ML estimates for known or invented materials.

amorphous As16Ge17Te56Se11 / an ML model of a learned potential / volumetric mass density: 5.12 g/cc
melt-quenched amorphous Ti14.9La13.5Si7.1O64.4 / an ML model of a learned potential / volumetric mass density: 4.85 g/cc
melt-quenched amorphous gallium-silicon-arsenic-tellurium (6 at.% Ga, 4 at.% Si, 17 at.% As and 73 at.% Te) / an ML model of a learned potential / volumetric mass density: 5.39 g/cc
melt-quenched amorphous Al14.5Y9.4Ta6.9Si5.4O63.8 / an ML model of a learned potential / volumetric mass density: 4.65 g/cc
melt-quenched amorphous arsenic-tellurium (21 at.% As and 79 at.% Te) / an ML model of a learned potential / volumetric mass density: 5.67 g/cc
amorphous As28Ge16Te43Se13 / an ML model of a learned potential / volumetric mass density: 4.98 g/cc
amorphous Si35S45Te20 / an ML model of a learned potential / volumetric mass density: 2.39 g/cc
melt-quenched amorphous Al17.1Si14.1Sc5.9O62.8 / an ML model of a learned potential / volumetric mass density: 2.72 g/cc
melt-quenched amorphous Ti24.2Si13O39.6N23.2 / an ML model of a learned potential / volumetric mass density: 3.81 g/cc
amorphous As10Te90 / an ML model of a learned potential / volumetric mass density: 5.80 g/cc
melt-quenched amorphous Sr22.6La10.2Si9.8O57.4 / an ML model of a learned potential / volumetric mass density: 4.56 g/cc
melt-quenched amorphous La22.5Si12.9Ta2.7O53.3N8.7 / an ML model of a learned potential / volumetric mass density: 5.44 g/cc
melt-quenched amorphous gallium-silicon-tellurium-selenium (8 at.% Ga, 29 at.% Si, 35 at.% Te and 28 at.% Se) / an ML model of a learned potential / volumetric mass density: 3.93 g/cc
melt-quenched amorphous Si17.6Ta9.7Y5Ti3.6O44.2N19.9 / an ML model of a learned potential / volumetric mass density: 4.72 g/cc
amorphous Ge14Se13Si73 / an ML model of a learned potential / volumetric mass density: 3.74 g/cc
melt-quenched amorphous Si33.1Ta2.5O48.3N16.1 / an ML model of a learned potential / volumetric mass density: 2.90 g/cc